| Crystal | Symmetry | System | Method | Remark | Formation energy in the +2 charge state with the Fermi level at the valence band maximum [eV] |
|---|---|---|---|---|---|
| Tb2Zr2O5S2 | I4/mmm, No. 139 | zirconium-site vacancy (V_Zr), in the growth that favours it most | ML-r2SCAN with HSE06 band edges | further charges may be stable | 5.05 |
| Np2PoP6O21 | Pca21 | P on O's site, in the growth that favours it most | ML-r2SCAN with HSE06 band edges | further charges may be stable | 2.06 |
| Hg3CdTe4 | Pmn21, No. 31 | cadmium-site vacancy (V_Cd), in the growth that favours it most | ML-r2SCAN+rVV10 with HSE06 band edges | further charges may be stable | 1.30 |
| Sr2Mg2O2SeS | P3m1, No. 156 | strontium-site vacancy (V_Sr), in the growth that favours it most | ML-r2SCAN with HSE06 band edges | further charges may be stable | 3.06 |
| Ca2PPd2NO7 | Pnma, No. 62 | calcium-site vacancy (V_Ca), in the growth that favours it most | ML-r2SCAN with HSE06 band edges | further charges may be stable | 3.05 |
| PbNbO3F | P21/c, No. 14 | oxygen-site vacancy (V_O), in the growth that favours it most | ML-r2SCAN with HSE06 band edges | further charges may be stable | -3.90 |
| HfTi2As4P2O21 | Cmmm, No. 65 | oxygen-site vacancy (V_O), in the growth that favours it most | ML-r2SCAN with HSE06 band edges | further charges may be stable | -2.98 |
| Cs2KHfOF5 | I4mm, No. 107 | substitutional sulfur impurity at the fluorine site (S_F), in the growth that favours it most | ML-r2SCAN with HSE06 band edges | further charges may be stable | -1.14 |